# A fitted model's guesses for possibly hypothetical materials

With ML-hybrid DFT (HSE06), we obtain for amorphous gallium-germanium (87 at.% Ga and 13 at.% Ge) (remark: a learned potential made the glass) an estimated electronic gap not counting tail states of 1.94 eV.

Calculations on R-3m Sr2NBr(0001) on Pnma SrHfO3(001) with ML-r2SCAN+rVV10 with HSE06 band edges yield an E$_{v}$(Sr$_{2}$NBr) - E$_{v}$(SrHfO$_{3}$) of 1.81 eV.

With ML-PBE0, we obtain for RaSr$_{7}$Ga$_{4}$Nb$_{4}$O$_{24}$ [No. 156] (remark: without LO-TO splitting) a maximum zone-center phonon frequency (no LO-TO splitting) of 865 cm-1.

Calculations on diffusion of interstitial Ga in Ag-Pt-Zn-Ga compound AgPtZnGa [No. 216] (path: the easiest) with ML-r2SCAN on a learned potential's paths yield a migration energy of 0.25 eV.

Calculations on amorphous calcium-lanthanum-phosphorus (74 at.% Ca, 13 at.% La and 13 at.% P) with ML-DFT (r2SCAN) (remark: a learned potential made the glass; the modulus is about 15% above a fully relaxed glass's) yield an elastic modulus of 22.1 GPa.

Calculations on BaSrPIO$_{4}$ [No. 139] with ML-r2SCAN+rVV10 yield an electron effective mass m* of 0.52 m_e.

With ML-r2SCAN with HSE06 band edges, we obtain for F incorporated on the O sublattice (F$_{O}$) in Ba$_{2}$C$_{2}$O$_{4}$ [No. 14] (remark: further charges may be stable) a charge-state transition level (0/+) referenced to the VBM of 2.81 eV.

Calculations on cubic CaF$_{2}$(110) grown on rhombohedral InSe(0001) with ML-r2SCAN+rVV10 (remark: this method failed a lab check) yield a work of separation of 0.25 J/m².

With ML-r2SCAN+U, we obtain for ordered Ca$_{3}$Mo$_{0.5}$W$_{0.5}$O$_{6}$ [No. 206] a hole effective mass m$_{p}$* of 8.7 m_e.

Calculations on amorphous (Ti$_{0.56}$Si$_{0.44}$)O$_{2}$ with ML-r2SCAN+rVV10 (remark: a learned potential made the glass) yield a gravimetric density of 2.99 g cm⁻³.

Calculations on BaHf0.5Ge0.5O3/LaSc0.5Lu0.5O3 on KTaO3(001) with an ML model of a dielectric-dependent hybrid + spin-orbit coupling (remark: this method failed a lab check) yield an E$_{v}$(BaHf$_{0.5}$Ge$_{0.5}$O$_{3}$) - E$_{v}$(LaSc$_{0.5}$Lu$_{0.5}$O$_{3}$) of -0.70 eV.

Calculations on the Tl-Ga-Fe-Sn compound TlGa$_{2}$Fe$_{3}$Sn [No. 115] with ML-DFT (r2SCAN) yield a shear modulus of 31.2 GPa.

With ML-r2SCAN+rVV10, we obtain for a (2 1 1) slab of Ru-Nb-Al compound Ru$_{2}$NbAl [No. 225] a work function of 4.05 eV.

Calculations on trigonal CaCd$_{2}$Sb$_{2}$(0001) grown on trigonal Ti$_{2}$O(0001) with ML-r2SCAN+rVV10 (remark: this method failed a lab check) yield a work of separation of 2.42 J/m².

With ML-DFT (r2SCAN), we obtain for the Ta-Nb-Ni-Pt compound TaNbNiPt [No. 99] a formation energy from the elements of -0.44 eV/atom.

Calculations on interstitial H in CuCl [I41/amd] with ML-r2SCAN+rVV10 with HSE06 band edges (remark: further charges may be stable) yield a charge-state transition level (-/0) referenced to the VBM of 1.30 eV.

With ML-r2SCAN with HSE06 band edges, we obtain for Eu incorporated on the Pb sublattice (Eu$_{Pb}$) in K$_{2}$Pb(SO$_{4}$)$_{2}$ [No. 166] (remark: further charges may be stable) a charge-state transition level (0/+) referenced to the VBM of 2.43 eV.

With ML-DFT (r2SCAN), we obtain for magnesium tin oxide (Mg$_{2}$Sn$_{3}$O$_{8}$) [No. 10] a formation energy from the elements of -2.16 eV/atom.

With ML-hybrid DFT (HSE06), we obtain for trigonal Mn$_{2}$Sb$_{2}$O$_{7}$ an estimated band gap of 1.73 eV.

With ML-r2SCAN+rVV10 with HSE06 band edges, we obtain for monolayer α-In$_{2}$Se$_{3}$ (tetrahedral In down) supported on Co(0001) (remark: this method failed a lab check) a Schottky barrier height for electrons of 0.14 eV.

Calculations on a vacant K site (Va$_{K}$) in K$_{5}$SbS$_{4}$ [No. 36] with ML-r2SCAN with HSE06 band edges (remark: further charges may be stable) yield a charge-state transition level (-/0) referenced to the VBM of 0.94 eV.

Calculations on monoclinic MoO$_{2}$(10$\bar{1}$) deposited on tetragonal AgAlTe$_{2}$(103) with ML-r2SCAN+rVV10 with HSE06 band edges (remark: this method failed a lab check) yield a Schottky barrier height for electrons of 1.56 eV.

With ML-HSE06 + spin-orbit coupling, we obtain for the Si$_{1-x}$Ge$_{x}$ (x = 0.90625)/GaP$_{1-x}$Sb$_{x}$ (x = 0.75) heterojunction on a (001) GaAs substrate (remark: this method failed a lab check) an E$_{c}$(GaP$_{0.25}$Sb$_{0.75}$) - E$_{c}$(Si$_{0.09375}$Ge$_{0.90625}$) of 0.14 eV.

Calculations on the (010) surface of Cu6Ga2Al [C2/m] with ML-DFT (r2SCAN) yield a surface energy of 1.26 J/m².